Crystal; Method; Remark; Estimated Tauc gap [eV]
amorphous Si74B26 oxynitride with 55% N; ML-r2SCAN with HSE06's shift; "a learned potential made the glass; this method failed a lab check"; 4.95
amorphous 38.6La2O3·57.1SiO2·4.3B2O3; ML-r2SCAN with HSE06's shift; "a learned potential made the glass; this method failed a lab check"; 6.08
amorphous Ge45Sb4Se51; ML-r2SCAN with HSE06's shift; "a learned potential made the glass; this method failed a lab check"; 0.90
amorphous Sb36In25Sn32Ge7; ML-r2SCAN with HSE06's shift; "a learned potential made the glass; this method failed a lab check"; 0.27
amorphous Si0.72B0.28O0.323N1.024; ML-r2SCAN with HSE06's shift; "a learned potential made the glass; this method failed a lab check"; 4.58
amorphous Al46Hf45Ba9 oxide; ML-r2SCAN with HSE06's shift; "a learned potential made the glass; this method failed a lab check"; 5.73
amorphous 30.2P2O5·48.3SiO2·17.4TiO2·4B2O3; ML-r2SCAN with HSE06's shift; "a learned potential made the glass; this method failed a lab check"; 4.45
amorphous Ta7S93; ML-r2SCAN with HSE06's shift; "a learned potential made the glass; this method failed a lab check"; 2.14
amorphous 91.3SiO2·5.4P2O5·3.3Al2O3; ML-r2SCAN with HSE06's shift; "a learned potential made the glass; this method failed a lab check"; 7.72
amorphous Hf₂₀.₉Ba₁₀.₅Al₇.₄O₅₆.₉N₄.₃; ML-r2SCAN with HSE06's shift; "a learned potential made the glass; this method failed a lab check"; 4.61
amorphous 96La2O3·4Na2O; ML-r2SCAN with HSE06's shift; "a learned potential made the glass; this method failed a lab check"; 4.80
amorphous Ir58Al32Te10 oxide; ML-r2SCAN with HSE06's shift; "a learned potential made the glass; this method failed a lab check"; 3.80
amorphous 86.4GeO2·9.7Bi2O3·4Al2O3; ML-r2SCAN with HSE06's shift; "a learned potential made the glass; this method failed a lab check"; 4.61
amorphous Zr85Ti11Ta4 oxide; ML-r2SCAN with HSE06's shift; "a learned potential made the glass; this method failed a lab check"; 4.54
amorphous 68SnO2·22SiO2·10ZnO; ML-r2SCAN with HSE06's shift; "a learned potential made the glass; this method failed a lab check"; 2.72
amorphous B oxynitride with 39% N; ML-r2SCAN with HSE06's shift; "a learned potential made the glass; this method failed a lab check"; 5.34